Every entry in this file is a machine-learned estimate of what the listed functional would return, not a calculated or measured result. Some random noise has been added.

Note on a complex of a substitutional In atom and a substitutional Al atom in α-Ge: pair binding energy for neutral defects (positive if bound) with estimated HSE06 is about -0.1 eV.
With exchange and correlation described by estimated HSE06, the E_bind for neutral pair from neutral constituents (positive if bound) for Ca on Si's site next to Sr on Ge's site in zinc-blende SiGe (F-43m, an ordered alloy) is 2.56 eV.
The binding energy (positive if they attract) (between neutral defects) obtained with estimated HSE06 for the (Al$_\text{i}$ + Zn$_\text{Si}$) complex in diamond cubic Si (Fd$\bar{3}$m) is 2.7 eV.
Based on estimated HSE06, the complex binding energy (positive = bound) for neutral defects for the Ca_{Ge}-Zn_{Ge} complex in zincblende SiGe (alloy in an ordered configuration) is estimated at 0.97 eV.
The estimated HSE06 pairing energy (positive means attraction) for neutral defects for Cr on Ge's site next to Na on Ge's site in diamond-cubic Ge (Fd-3m) is 1.45 eV.
Note that the estimated HSE06 neutral-interstitial binding energy for the vacancy-centred Al2V cluster in α-germanium after capturing one Ni atom in an interstitial position is about 2.6 eV.
Estimated HSE06 predicts the binding energy (positive if they attract) (between neutral defects) for a complex of Be at a substitutional site and a Ru interstitial in germanium to be 2.00 eV.
The estimated HSE06 number for the binding energy (positive if they attract) (between neutral defects) of Ga on Si's site next to Re on Si's site in diamond cubic Si (Fd-3m) is about -0.10 eV.
In the case of the dopant-decorated vacancy In3V in diamond cubic Si (Fd-3m) with an extra Ta atom between lattice sites attached, the attachment energy (one extra neutral interstitial joining a neutral cluster, positive if bound) from estimated HSE06 is about 1.3 eV.
In the case of Ta in an interstitial position adjacent to Ag at the Si position in zincblende SiGe (long-range-ordered alloy), the Eb for neutral defects (positive if bound) from estimated HSE06 is 1.93 eV.
The binding energy (positive if they attract) (between neutral defects) for the Bi$_\text{Si}$–Sc$_\text{Si}$ center in diamond cubic Si, according to estimated HSE06, is about 2.5 eV.
Going by estimated HSE06, the binding energy (positive if bound) for neutral defects for a substitutional Na atom neighboring Al in an interstitial position (Na(Si)–Al(i)) in Si-I should be about 4.7 eV.
For diamond-cubic germanium containing interstitial W attached to the Al4V cluster (remark: all defects neutral), estimated HSE06 gives the binding energy of the added interstitial as about 3.15 eV.
With exchange and correlation described by estimated HSE06, the interstitial-to-cluster binding energy for diamond cubic elemental silicon containing a single Cl interstitial attached to the In4V cluster (remark: all defects neutral) is about 3.93 eV.
According to estimated HSE06, the binding energy of the complex (neutral defects, energy cost of separating the pair) for O on Ge's site next to interstitial Nb in zinc-blende SiGe (F-43m, an ordered alloy) equals 2.5 eV.
Applied to the Ti_i defect attached to a single C4V defect in Ge, estimated HSE06 gives the trap binding energy (last interstitial only, all species neutral, positive if trapped) as 5.5 eV.
Within the estimated HSE06 approximation, the sequential binding energy (energy with which the preformed neutral cluster holds one further neutral interstitial) for interstitial F bound to a vacant site bordered by three Zn in substitutional positions in diamond cubic Si (Fd-3m) takes the value about 3.4 eV.
